In place of calculations or measurements, all entries below give a machine-learned model's estimate of what the named method would yield. Some random noise has been added.

Modelling Ge (Fd-3m) containing the B_i defect attached to a cluster of three C substituted next to a vacancy with ML-HSE06, one finds that the interstitial detachment energy (cost of moving the added interstitial far from the cluster, all species neutral) is about 4.2 eV.
The ML-HSE06 number for the pair binding energy (neutral charge states, negative if unbound) of the nearest-neighbour pair of the Au-on-Si substitution and Re occupying one Si site in SiGe, ordered as zinc blende (the real alloy is random) is about 0.6 eV.
For reference, the ML-HSE06 binding energy for interstitial Na with a single Pd interstitial as its nearest neighbour in silicon (remark: all defects neutral) is about 1.24 eV.
The value we adopt for the ML-HSE06 defect-pair binding energy of a pair of adjacent defects in SiGe (F-43m) comprising one Cd atom in place of a host Ge atom and Cr at a site normally held by Ge (remark: all defects neutral) is 0.53 eV.
The ML-HSE06 defect-pair binding energy for La on the Ge sublattice paired with Zn substituting for Si at nearest-neighbour distance in SiGe (F-43m) (remark: all defects neutral) is 1.47 eV.
The ML-HSE06 value of the pair binding strength (energy by which the neutral pair lies below its separate neutral constituents) for a pair of adjacent defects in Si comprising Be on the Si sublattice and interstitial Ti is 2.6 eV.
This section concerns the complex formed when an extra Pd atom between lattice sites joins a vacancy whose nearest neighbours include two S in silicon, whose incremental binding energy (separate cluster and interstitial minus the combined complex, all neutral) in ML-HSE06 is about 2.8 eV.
